Estimates from a network trained on simulations for real and hypothetical materials (not calculations)

According to ML-r2SCAN with hybrid band edges, amorphous Al0.8La0.2O1.5 on top of 1L-WS2 (remark: a learned potential made the glass; this method failed a lab check) has a ΔE_c (insulator relative to the semiconductor) of 2.43 eV.

At the ML-r2SCAN with hybrid band edges level, amorphous NbNdO4 on top of Ge7Sn (remark: a learned potential made the glass; this method failed a lab check; 4f levels left out) shows a ΔE_c (insulator relative to the semiconductor) of 2.33 eV.

At the ML-r2SCAN with hybrid band edges level, amorphous Zr0.6Si0.4O1.71N0.19 on InGaSb2 (remark: a learned potential made the glass; this method failed a lab check) shows a ΔE_c (insulator relative to the semiconductor) of 2.79 eV.

According to ML-r2SCAN with hybrid band edges, amorphous Ba0.7Zr0.3O1.3 on SiGe3 (remark: a learned potential made the glass; this method failed a lab check) has a ΔE_c (insulator relative to the semiconductor) of 1.88 eV.